Provenance: each value below was estimated by a machine-learned model emulating the named method, and none was calculated or measured. Some random noise has been added.

For the relaxed separation work (lower of the values for leaving the impurity on the film or on the substrate) of aluminum (001) deposited over chlorine at 8.6 atoms per nm² on Al-ended aluminum diboride (0001) (remark: not checked against measurements), estimated r2SCAN yields 0.0 J/m^2.
The short answer is that the estimated HSE06 complex binding energy (neutral pair from neutral constituents, positive means attraction) for a substitutional Sb impurity at the Zn site complexed with a substitutional H impurity at the S site in cubic ZnS is about 3.39 eV.
Note that the estimated r2SCAN interface segregation energy for the nickel interstitial at the boundary between germanium (001) and a film of Mo3Ge (remark: an idealized interface) is about -2.40 eV.
According to estimated r²SCAN+rVV10, the separation energy per unit area (after relaxation, impurity kept on the side that minimizes the energy) for rhodium (111) deposited over carbon at 11.2 atoms per nm² on calcium carbonate (10-14) (remark: this method failed a lab check: a work of adhesion's change between two substrates) equals 0.5 J/m^2.
When an overlayer of calcium (001) on Hf-ended hafnium diboride (0001) with 0.50 ML of sulfur at the buried interface (remark: this method has passed no lab check, and failed one on pairs that react) is treated with estimated r²SCAN+rVV10, the relaxed work of separation is 1.6 J/m^2.
Entry for an interface holding boron at a dose of 1.3e15 cm^-2 between potassium (110) and gallium nitride (10-10) (remark: this method failed its lab check): estimated r²SCAN+rVV10 interfacial work of separation (both surfaces relaxed, impurity retained by the one that binds it more strongly) = 1.1 J/m^2.
The estimated r2SCAN result for the segregation energy of interstitial boron at an interface site in the tantalum monoboride/SiGe (110) stack (remark: an idealized interface) is about -3.4 eV.
Using estimated r2SCAN, we find that the dopant segregation energy (best interface site relative to the semiconductor interior, negative if the interface is preferred) for bismuth on a host lattice site at the interface between zinc (hcp) and silicon (001) (remark: an idealized interface) is about -1.6 eV.
We consider substitutional sulfur at the interface that silicon (001) forms with a-Zr0.6Tm0.4O1.54N0.17 (remark: an idealized interface; a learned potential made the glass), for which the estimated r2SCAN segregation energy (dopant energy at the best interface site minus that inside the semiconductor) is about -2.0 eV.
Evaluating the relaxed separation work (lower of the values for leaving the impurity on the film or on the substrate) for the interface between tin (100) and zirconium silicate (101) containing chromium impurities at 2.8e14 cm⁻² (remark: not checked against measurements) with estimated r2SCAN gives about 1.2 J/m^2.
Our estimated r²SCAN+rVV10 estimate of the relaxed work of separation (cost per unit area of detaching the film, with the impurity on the more favourable face) for titanium monoboride (210) coated with titanium nitride (001), with a sheet density of 8.9e14 aluminum atoms per cm² at the boundary (remark: this method has passed no lab check, and failed one on pairs that react) is 1.4 J/m^2.
Within estimated HSE06, the association energy (isolated defects minus complex) for neutral pair from neutral constituents for the complex formed by silver in an interstitial position and hydrogen on the arsenic site in zinc-blende boron arsenide comes to 4.7 eV.
This section concerns the Ni_i defect at the interface that germanium (111) forms with Ir2Si (remark: an idealized interface), whose segregation energy (minimum dopant energy over interface sites minus its energy within the semiconductor) in estimated r2SCAN is about -1.8 eV.
With exchange and correlation described by estimated HSE06, the pair binding energy (isolated defects minus complex) for neutral pair from neutral constituents for a Cu_i-Fe_i pair in 3C-silicon carbide is 1.1 eV.
